Learned estimates of DFT results for real and hypothetical materials (not calculations)

ML-r2SCAN run on Zn2AuSc (space group F-43m), neutral scandium vacancy, μ_Sc at the Sc-rich limit finished: E_form = 1.61 eV
ML-r2SCAN run on BeCu7Sc4 (space group P-3m1), neutral scandium vacancy, μ_Sc at the Sc-rich limit finished: E_form = 2.02 eV
ML-r2SCAN run on Pt4Cu2Fe2Mn (space group P4mm), neutral iron vacancy, μ_Fe at the Fe-rich limit finished: E_form = 1.33 eV
ML-r2SCAN run on Pd6Mo2Cu3Ta (space group P-3m1), neutral palladium vacancy, μ_Pd at the Pd-rich limit finished: E_form = 1.88 eV
ML-r2SCAN run on Fe3CoB3 (space group Pnma), neutral Co vacancy, Co-rich finished: E_form = 1.57 eV
ML-r2SCAN run on CaBa2Os3Ge9 (space group I4mm), neutral Ba vacancy, Ba-rich finished: E_form = 3.89 eV
ML-r2SCAN run on Cd2Au6Li (space group Fmmm), neutral Au vacancy, Au-rich finished: E_form = 0.47 eV
ML-r2SCAN run on InHf3N (space group Pm-3m), neutral hafnium vacancy, μ_Hf at the Hf-rich limit finished: E_form = 0.56 eV
ML-r2SCAN run on MnCr4V5 (space group P4/mmm), neutral vanadium vacancy, μ_V at the V-rich limit finished: E_form = 2.74 eV
ML-r2SCAN run on InW2 (space group I4/mmm), neutral In vacancy, In-rich finished: E_form = 1.30 eV
ML-r2SCAN run on PdNaRbSb2 (space group Cmcm), neutral sodium vacancy, μ_Na at the Na-rich limit finished: E_form = 1.53 eV
ML-r2SCAN+rVV10 run on Y4Sb3As (space group C2/m), neutral As vacancy, As-rich finished: E_form = 4.09 eV